ML estimates for materials that may not exist (not first-principles results)

ML-r2SCAN+rVV10 gives glassy Ga18P4Se78 (at.%) (remark: a learned potential made the glass) a Young's modulus of elasticity of 18 GPa.

ML-r2SCAN+rVV10 gives amorphous La37Al35Ni28 oxide (remark: a learned potential made the glass) a Young's modulus of elasticity of 91 GPa.

ML-r2SCAN+rVV10 gives amorphous Lu54Si46 oxide (remark: a learned potential made the glass) a Young's modulus of elasticity of 96 GPa.

ML-r2SCAN+rVV10 predicts that glassy Si0.82Ca0.18O0.544N0.851 (remark: a learned potential made the glass) has a Young's modulus of elasticity of 150 GPa.

ML-r2SCAN+rVV10 predicts that glassy HfO2–SiO2–TeO2 (84 mol% HfO2, 8 mol% SiO2, 8 mol% TeO2) (remark: a learned potential made the glass) has a Young's modulus of elasticity of 130 GPa.

ML-r2SCAN+rVV10 predicts that glassy Te83Se17 (at.%) (remark: a learned potential made the glass) has a Young's modulus of elasticity of 18 GPa.

ML-r2SCAN+rVV10 predicts that amorphous C94Ta6 at 2.781 g/cm³ (remark: a learned potential made the glass) has a Young's modulus of elasticity of 485 GPa.

ML-r2SCAN+rVV10 gives glassy Ge11Si35Te54 (at.%) (remark: a learned potential made the glass) a Young's modulus of elasticity of 24 GPa.

ML-r2SCAN+rVV10 predicts that a-Ag71Si19Sb10 (at.%) (remark: a learned potential made the glass) has a Young's modulus of elasticity of 56 GPa.

ML-r2SCAN+rVV10 predicts that glassy Y0.52Si0.48O0.183N1.038 (remark: a learned potential made the glass) has a Young's modulus of elasticity of 148 GPa.

ML-r²SCAN predicts that a-Ni79Ti16B5 (at.%) (remark: a learned potential made the glass; the modulus is about 15% above a fully relaxed glass's) has a Young's modulus of elasticity of 128 GPa.

ML-r2SCAN+rVV10 gives glassy SnO2–In2O3–Ga2O3 (73.4 mol% SnO2, 18.4 mol% In2O3, 8.2 mol% Ga2O3) (remark: a learned potential made the glass) a Young's modulus of elasticity of 123 GPa.

ML-r2SCAN+rVV10 predicts that amorphous Hf20Ga24Se42Te14 (remark: a learned potential made the glass) has a Young's modulus of elasticity of 43 GPa.

ML-r2SCAN+rVV10 predicts that amorphous Sb60Ge29S11 (remark: a learned potential made the glass) has a Young's modulus of elasticity of 39 GPa.

ML-r2SCAN+rVV10 predicts that amorphous Al48B29Si23 oxide (remark: a learned potential made the glass) has a Young's modulus of elasticity of 81 GPa.

ML-r2SCAN+rVV10 gives glassy (WO3)0.467(In2O3)0.22(Ga2O3)0.113(SnO2)0.2 (remark: a learned potential made the glass) a Young's modulus of elasticity of 75 GPa.

ML-r2SCAN+rVV10 predicts that glassy (Al2O3)0.463(La2O3)0.19(ZrO2)0.231(SiO2)0.116 (remark: a learned potential made the glass) has a Young's modulus of elasticity of 111 GPa.

ML-r²SCAN gives a-Fe76Y14Si4B6 (at.%) (remark: a learned potential made the glass; the modulus is about 15% above a fully relaxed glass's) a Young's modulus of elasticity of 104 GPa.

ML-r2SCAN+rVV10 predicts that glassy (ZrO2)0.553(HfO2)0.271(Sc2O3)0.094(Al2O3)0.082 (remark: a learned potential made the glass) has a Young's modulus of elasticity of 143 GPa.

ML-r2SCAN+rVV10 gives glassy Ge18As16Se66 (at.%) (remark: a learned potential made the glass) a Young's modulus of elasticity of 14 GPa.

ML-r²SCAN gives amorphous Mn30Nb31B16P23 (remark: a learned potential made the glass; the modulus is about 15% above a fully relaxed glass's) a Young's modulus of elasticity of 167 GPa.

ML-r2SCAN+rVV10 predicts that glassy B0.63Ti0.31Ge0.06O0.74N0.63 (remark: a learned potential made the glass) has a Young's modulus of elasticity of 98 GPa.

ML-r2SCAN+rVV10 gives glassy (In2O3)0.439(SnO2)0.245(SiO2)0.187(WO3)0.129 (remark: a learned potential made the glass) a Young's modulus of elasticity of 98 GPa.

ML-r2SCAN+rVV10 gives glassy (SnO2)0.41(In2O3)0.205(ZrO2)0.386 (remark: a learned potential made the glass) a Young's modulus of elasticity of 122 GPa.